Machine-learning estimates, not calculations

The Lu(Hf)–Y(Hf) pair in o-hafnium dioxide (Pca2_1) was studied in ML-HSE06 hybrid DFT, where its binding energy of the complex (> 0 is attractive) for Fermi energy at the conduction band edge equals -0.16 eV.